Estimates for ideal, clean interfaces

- R-3m CaCN2(11-20) on Cmc21 Ag2GeS3(100): surrogate r2SCAN+rVV10 work of separation (WoS) 0.5 J m⁻²
- rutile-structured SiO₂ (100)/Pd (111) interface: surrogate r2SCAN+rVV10 (remark: this method failed a lab check: a work of adhesion's change between two substrates) interfacial cleavage energy 0.5 J m⁻²
- RuO₂ (101)/Hf (0001) interface: surrogate r2SCAN+rVV10 (remark: this method has passed no lab check, and failed one on pairs that react) interfacial cleavage energy 5.9 J m⁻²
- MgAu (100)/VTc (110): surrogate r2SCAN+rVV10 work of separation (WoS) 3 J m⁻²
- I4/m Nb21S8(110) on P63mc AlN(10-10): surrogate r2SCAN+rVV10 (remark: this method failed a lab check: work of separation) work of separation (WoS) 2.3 J m⁻²
- Co₂AlSi₂ (0001)/HfRu (100): surrogate r2SCAN+rVV10 work of separation (WoS) 4.9 J m⁻²
- Pt₂Si₃ (0001)/SrY₂O₄ (100): surrogate r2SCAN+rVV10 (remark: this method failed a lab check: work of separation) work of separation (WoS) 1.3 J m⁻²
- Ba₃SnO (111)/Sc₂C (101̄0): surrogate r2SCAN+rVV10 work of separation (WoS) 1.6 J m⁻²
- AlSb (110)/GaO₂H (100): surrogate r2SCAN+rVV10 work of separation (WoS) 0.8 J m⁻²
- PtSi (100)/Er (0001): surrogate r2SCAN+rVV10 work of separation (WoS) 4 J m⁻²
- LaPt₂ (110)/LaRhO₃ (001): surrogate r2SCAN+rVV10 (remark: this method failed a lab check: work of separation) work of separation (WoS) 2.9 J m⁻²
- FeBO₃ (101̄1)/Ag₂O₃ (010): surrogate r2SCAN+rVV10 work of separation (WoS) 1 J m⁻²
- Fm-3m La(111) on R-3c AlF3(10-11): surrogate r2SCAN+rVV10 (remark: this method failed a lab check: work of separation) work of separation (WoS) 1.3 J m⁻²
- BaMg₂Bi₂ (101̄1)/CaZn₂P₂ (101̄1): surrogate r2SCAN+rVV10 work of separation (WoS) 0.7 J m⁻²
- ThIr₅ (0001)/RuO₂ (101): surrogate r2SCAN+rVV10 work of separation (WoS) 3.5 J m⁻²
- Bi₂Ru₂O₇ (110)/NaAlF₄ (010): surrogate r2SCAN+rVV10 (remark: this method failed a lab check: work of separation) work of separation (WoS) 0.9 J m⁻²
- RuB₂ (100)/Ga (111): surrogate r2SCAN+rVV10 work of separation (WoS) 2.5 J m⁻²
- P-6m2 TaN(10-10) on Cmcm HfGe2(021): surrogate r2SCAN+rVV10 work of separation (WoS) 1 J m⁻²
- P42/mnm MoO2(100) on Pm-3m Ti3AlC(100): surrogate r2SCAN+rVV10 work of separation (WoS) 2.8 J m⁻²
- P6/mmm LaGa2(10-12) on Fdd2 Y3Ge5(001): surrogate r2SCAN+rVV10 work of separation (WoS) 1.9 J m⁻²
- TaO₂ (100)/Nb₅Si₃ (110): surrogate r2SCAN+rVV10 work of separation (WoS) 2.3 J m⁻²
- Nb₃Pt (100)/tetragonal MoO₂ (001): surrogate r2SCAN+rVV10 work of separation (WoS) 3.9 J m⁻²
- SrWO₄ (101)/CdAs₂O₆ (101̄0): surrogate r2SCAN+rVV10 work of separation (WoS) 0.6 J m⁻²
- B₆As (101̄1)/cubic CdSe (110): surrogate r2SCAN+rVV10 work of separation (WoS) 1.5 J m⁻²
- SrAg₅ (0001)/YCu₅ (0001): surrogate r2SCAN+rVV10 work of separation (WoS) 2.5 J m⁻²
- monoclinic MoTe₂ (001)/Zn₂SnO₄ (101) [spinel (111)]: surrogate r2SCAN+rVV10 (remark: this method failed a lab check: work of separation) work of separation (WoS) 0.8 J m⁻²
- Cs₂PtC₂ (112̄0)/AlN (112̄0): surrogate r2SCAN+rVV10 work of separation (WoS) 0.7 J m⁻²
- P63/mmc Hf2S(0001) on I-4 Ti3Ge(101): surrogate r2SCAN+rVV10 work of separation (WoS) 3.5 J m⁻²
- TaO₂ (110)/Cu₃Au (110): surrogate r2SCAN+rVV10 work of separation (WoS) 1.5 J m⁻²
- TbZn (100)/LuS (100): surrogate r2SCAN+rVV10 work of separation (WoS) 1.8 J m⁻²
- Au (100)/NiSb (0001): surrogate r2SCAN+rVV10 work of separation (WoS) 2.8 J m⁻²
- LaCuO₂ (011̄2)/BaNb₂O₆ (001): surrogate r2SCAN+rVV10 work of separation (WoS) 2 J m⁻²